Within ML-HSE06 + spin-orbit coupling, the InAs₁₋ₓPₓ (x = 0.5625)–AlSb heterointerface, strained to In₀.₂₅Al₀.₇₅Sb (001) (remark: this method failed a lab check) is found to have a valence band lineup (first layer measured from the second layer) of -0.2 eV. Within ML-HSE06 + spin-orbit coupling, the In₀.₆₂₅Ga₀.₃₇₅As₀.₅₆₂₅P₀.₄₃₇₅–InₓAl₁₋ₓAs (x = 0.125) heterointerface, strained to GaP (001) (remark: this method failed a lab check) is found to have a valence band lineup (first layer measured from the second layer) of 0.4 eV. the AlₓGa₁₋ₓN (x = 0.4375)–MgₓZn₁₋ₓO (x = 0.0625) heterointerface, strained to In₀.₂₅Ga₀.₇₅N (0001) was studied in ML-HSE06 + spin-orbit coupling (remark: this method failed a lab check), where its valence band lineup (first layer measured from the second layer) equals -0.1 eV. the AlₓGa₁₋ₓSb (x = 0.5)–AlₓGa₁₋ₓSb (x = 0.4375) heterointerface, strained to InAs (110) was studied in ML-HSE06 + spin-orbit coupling (remark: this method failed a lab check), where its valence band lineup (first layer measured from the second layer) equals 0.0 eV. the In₀.₂₅Al₀.₁₂₅Ga₀.₆₂₅As–GaAs₁₋ₓPₓ (x = 0.0625) heterointerface, strained to GaAs (001) was studied in ML-HSE06 + spin-orbit coupling (remark: this method failed a lab check), where its valence band lineup (first layer measured from the second layer) equals 0.1 eV. Within ML-HSE06 + spin-orbit coupling, In0.1875Ga0.8125Sb/In0.375Al0.5625Ga0.0625As0.75P0.25 on InP(001) (remark: this method failed a lab check) is found to have a valence band lineup (first layer measured from the second layer) of 1.2 eV. the Hg₀.₂₅Mg₀.₇₅Se₀.₇₅Te₀.₂₅–In₀.₆₈₇₅Al₀.₃₁₂₅As₀.₆₂₅P₀.₃₇₅ heterointerface, strained to In₀.₇₅Al₀.₂₅As (001) was studied in ML-HSE06 + spin-orbit coupling (remark: this method failed a lab check), where its valence band lineup (first layer measured from the second layer) equals -0.5 eV. the AlP–InₓGa₁₋ₓP (x = 0.125) heterointerface, strained to GaAs (001) was studied in ML-HSE06 + spin-orbit coupling (remark: this method failed a lab check), where its valence band lineup (first layer measured from the second layer) equals -0.6 eV. Within ML-HSE06 + spin-orbit coupling, the InₓAl₁₋ₓAs (x = 0.6875)–AlP heterointerface, strained to In₀.₃₇₅Ga₀.₆₂₅As (001) (remark: this method failed a lab check) is found to have a valence band lineup (first layer measured from the second layer) of 0.6 eV. the Zn₀.₁₂₅Cd₀.₈₇₅S₀.₂₅Se₀.₇₅–In₀.₆₈₇₅Al₀.₃₁₂₅As₀.₁₈₇₅Sb₀.₈₁₂₅ heterointerface, strained to InAs₀.₄₃₇₅P₀.₅₆₂₅ (110) was studied in ML-HSE06 + spin-orbit coupling (remark: this method failed a lab check), where its valence band lineup (first layer measured from the second layer) equals -1.7 eV. Within ML-HSE06 + spin-orbit coupling, the In₀.₀₆₂₅Ga₀.₉₃₇₅P₀.₅₆₂₅Sb₀.₄₃₇₅–Si₁₋ₓGeₓ (x = 0.125) heterointerface, strained to Si₀.₇₅Ge₀.₂₅ (001) (remark: this method failed a lab check) is found to have a valence band lineup (first layer measured from the second layer) of 0.7 eV. the In₀.₁₂₅Al₀.₈₇₅As₀.₆₂₅P₀.₃₇₅–Ge₁₋ₓSnₓ (x = 0.125) heterointerface, strained to GaAs (110) was studied in ML-HSE06 + spin-orbit coupling (remark: this method failed a lab check), where its valence band lineup (first layer measured from the second layer) equals -1.5 eV. the HgₓCd₁₋ₓTe (x = 0.625)–HgₓCd₁₋ₓTe (x = 0.6875) heterointerface, strained to CdTe (001) was studied in ML-HSE06 + spin-orbit coupling (remark: this method failed a lab check), where its valence band lineup (first layer measured from the second layer) equals 0.0 eV. the CdS–AlAs₁₋ₓSbₓ (x = 0.75) heterointerface, strained to GaAs₀.₈₇₅Sb₀.₁₂₅ (001) was studied in ML-HSE06 + spin-orbit coupling (remark: this method failed a lab check), where its valence band lineup (first layer measured from the second layer) equals -1.9 eV. the In₀.₁₂₅Ga₀.₈₇₅As₀.₅₆₂₅P₀.₄₃₇₅–Al₀.₈₇₅Ga₀.₁₂₅As₀.₃₁₂₅P₀.₆₈₇₅ heterointerface, strained to GaAs (001) was studied in ML-HSE06 + spin-orbit coupling (remark: this method failed a lab check), where its valence band lineup (first layer measured from the second layer) equals 0.6 eV. the GaAs–ZnSe₁₋ₓTeₓ (x = 0.0625) heterointerface, strained to ZnSe₀.₈₇₅Te₀.₁₂₅ (001) was studied in ML-HSE06 + spin-orbit coupling (remark: this method failed a lab check), where its valence band lineup (first layer measured from the second layer) equals 0.8 eV. Al0.125Ga0.875As/AlAs0.6875Sb0.3125 on GaAs(001) was studied in ML-HSE06 + spin-orbit coupling (remark: this method failed a lab check), where its valence band lineup (first layer measured from the second layer) equals -0.1 eV. the GaSb–InP₁₋ₓSbₓ (x = 0.5) heterointerface, strained to In₀.₃₁₂₅Ga₀.₆₈₇₅Sb (001) was studied in ML-HSE06 + spin-orbit coupling (remark: this method failed a lab check), where its valence band lineup (first layer measured from the second layer) equals 0.4 eV. Within ML-HSE06 + spin-orbit coupling, In0.1875Ga0.8125As0.6875Sb0.3125/GaAs on InP(001) (remark: this method failed a lab check) is found to have a valence band lineup (first layer measured from the second layer) of 0.1 eV. the Si–ZnₓCd₁₋ₓSe (x = 0.9375) heterointerface, strained to GaAs (001) was studied in ML-HSE06 + spin-orbit coupling (remark: this method failed a lab check), where its valence band lineup (first layer measured from the second layer) equals 0.8 eV. Within ML-HSE06 + spin-orbit coupling, the In₀.₅Al₀.₅As₀.₃₁₂₅P₀.₆₈₇₅–In₀.₅₆₂₅Al₀.₁₂₅Ga₀.₃₁₂₅P heterointerface, strained to GaAs (110) (remark: this method failed a lab check) is found to have a valence band lineup (first layer measured from the second layer) of 0.0 eV. the InAs₁₋ₓSbₓ (x = 0.125)–In₀.₁₈₇₅Al₀.₃₁₂₅Ga₀.₅Sb heterointerface, strained to Cd₀.₈₇₅Mg₀.₁₂₅Se (110) was studied in ML-HSE06 + spin-orbit coupling (remark: this method failed a lab check), where its valence band lineup (first layer measured from the second layer) equals -0.4 eV. the Al₀.₀₆₂₅Ga₀.₉₃₇₅As₀.₆₂₅P₀.₃₇₅–In₀.₄₃₇₅Al₀.₁₂₅Ga₀.₄₃₇₅As₀.₅P₀.₅ heterointerface, strained to GaAs (001) was studied in ML-HSE06 + spin-orbit coupling (remark: this method failed a lab check), where its valence band lineup (first layer measured from the second layer) equals 0.1 eV. the AlₓGa₁₋ₓN (x = 0.8125)–InₓGa₁₋ₓN (x = 0.0625) heterointerface, strained to GaN (101̄0) was studied in ML-HSE06 + spin-orbit coupling (remark: this method failed a lab check), where its valence band lineup (first layer measured from the second layer) equals -0.5 eV. Within ML-HSE06 + spin-orbit coupling, the AlₓIn₁₋ₓAs (x = 0.3125)–GaP heterointerface, strained to GaAs (001) (remark: this method failed a lab check) is found to have a valence band lineup (first layer measured from the second layer) of 0.4 eV. Within ML-HSE06 + spin-orbit coupling, the AlAs–GaAs₁₋ₓPₓ (x = 0.4375) heterointerface, strained to In₀.₃₇₅Al₀.₆₂₅As (001) (remark: this method failed a lab check) is found to have a valence band lineup (first layer measured from the second layer) of -0.5 eV. Within ML-HSE06 + spin-orbit coupling, the InₓAl₁₋ₓP (x = 0.875)–In₀.₁₈₇₅Ga₀.₈₁₂₅As₀.₁₈₇₅Sb₀.₈₁₂₅ heterointerface, strained to GaAs (001) (remark: this method failed a lab check) is found to have a valence band lineup (first layer measured from the second layer) of -1.4 eV. Within ML-HSE06 + spin-orbit coupling, Al0.1875Ga0.8125N/In0.25Ga0.75N on Al0.375Ga0.625N(10−10) (remark: this method failed a lab check) is found to have a valence band lineup (first layer measured from the second layer) of -0.4 eV. Within ML-HSE06 + spin-orbit coupling, the CdₓMg₁₋ₓSe (x = 0.1875)–GaSb heterointerface, strained to InP (001) (remark: this method failed a lab check) is found to have a valence band lineup (first layer measured from the second layer) of -2.4 eV. Within ML-HSE06 + spin-orbit coupling, the AlSb–GaAs₁₋ₓSbₓ (x = 0.1875) heterointerface, strained to GaSb (001) (remark: this method failed a lab check) is found to have a valence band lineup (first layer measured from the second layer) of -0.3 eV. Within ML-HSE06 + spin-orbit coupling, the GaAs₁₋ₓSbₓ (x = 0.875)–AlAs₁₋ₓSbₓ (x = 0.5625) heterointerface, strained to InAs (001) (remark: this method failed a lab check) is found to have a valence band lineup (first layer measured from the second layer) of 0.6 eV. Within ML-HSE06 + spin-orbit coupling, the AlAs₁₋ₓSbₓ (x = 0.375)–Al₀.₆₂₅Ga₀.₃₇₅As₀.₈₁₂₅P₀.₁₈₇₅ heterointerface, strained to GaAs (001) (remark: this method failed a lab check) is found to have a valence band lineup (first layer measured from the second layer) of 0.6 eV.